Surrogate-model predictions

* K(110)/Ca3SiO(001) interface: ML-predicted r2SCAN+rVV10 (remark: this method failed a lab check: work of separation) interface separation energy 0.36 J/m²
* I41md TaAs(101) on Fm-3m TaN(100): ML-predicted r2SCAN+rVV10 interface separation energy 2.31 J/m²
* Ca(110)/NaMgF3(001) interface: ML-predicted r2SCAN+rVV10 (remark: this method failed a lab check: work of separation) interface separation energy 0.73 J/m²
* NbB2(0001)/TaMoN(001) interface: ML-predicted r2SCAN+rVV10 interface separation energy 3.12 J/m²
* Im-3m Ta(110) on I41/a SrWO4(001): ML-predicted r2SCAN+rVV10 (remark: this method failed a lab check: work of separation) interface separation energy 1.82 J/m²
* α-W(110)/RbSmS2(0001) interface: ML-predicted r2SCAN+rVV10 (remark: this method failed a lab check: work of separation) interface separation energy 0.33 J/m²
* Ba2SnO4(001)/RbNdSe2(10-11) interface: ML-predicted r2SCAN+rVV10 interface separation energy 0.31 J/m²
* Pm-3m MgAu(110) on P63mc CdSe(10-10): ML-predicted r2SCAN+rVV10 (remark: this method failed a lab check: work of separation) interface separation energy 0.86 J/m²
* Rh(100)/Ag(111) interface: ML-predicted r2SCAN+rVV10 interface separation energy 3.18 J/m²
* P-6m2 NbN(10-10) on Fm-3m Xe(110): ML-predicted r2SCAN+rVV10 (remark: this method failed a lab check: work of separation) interface separation energy 0.23 J/m²
* Li(110) on SrMoO4(001) (scheelite structure): ML-predicted r2SCAN+rVV10 (remark: this method failed a lab check: a work of adhesion's change between two substrates) work of interfacial separation per unit area 1.23 J/m²
* ScSi(111)/MgS(100) interface: ML-predicted r2SCAN+rVV10 (remark: this method failed a lab check: work of separation) interface separation energy 0.54 J/m²
* HfB2(0001)/Ti3SiC2(0001) interface: ML-predicted r2SCAN+rVV10 interface separation energy 8.36 J/m²
* LiI(100)/NaBr(100) interface: ML-predicted r2SCAN+rVV10 interface separation energy 0.42 J/m²
* YGe3(010)/NaHoS2(0001) interface: ML-predicted r2SCAN+rVV10 (remark: this method failed a lab check: work of separation) interface separation energy 0.99 J/m²
* ZrH2(101)/Ba2Nb5O9(001) interface: ML-predicted r2SCAN+rVV10 interface separation energy 1.72 J/m²
* C2/m Nb6C5(021) on Fm-3m NaCl(100): ML-predicted r2SCAN+rVV10 (remark: this method failed a lab check: work of separation) interface separation energy 0.67 J/m²
* LaPd3(100)/Ga4GeO8(001) interface: ML-predicted r2SCAN+rVV10 (remark: this method failed a lab check: work of separation) interface separation energy 2.18 J/m²
* TaB2(0001)/NbAs(101) interface: ML-predicted r2SCAN+rVV10 interface separation energy 4.21 J/m²
* Ni(111) in contact with V-terminated A15-type V3Si(111): ML-predicted r2SCAN+rVV10 (remark: this method has passed no lab check, and failed one on pairs that react) work of interfacial separation per unit area 4.45 J/m²
* ScRh3(111)/Li2O(111) interface: ML-predicted r2SCAN+rVV10 (remark: this method failed a lab check: work of separation) interface separation energy 1.02 J/m²
* Ta2Se(001)/ScGe2(021) interface: ML-predicted r2SCAN+rVV10 interface separation energy 0.48 J/m²
* Sb(0001) in contact with zabuyelite-type Li2CO3(001): ML-predicted r2SCAN+rVV10 (remark: this method failed a lab check: a work of adhesion's change between two substrates) work of interfacial separation per unit area 0.23 J/m²
* PtTe2(0001)/BAs(111)B interface: ML-predicted r2SCAN+rVV10 (remark: this method failed a lab check: work of separation) interface separation energy 0.45 J/m²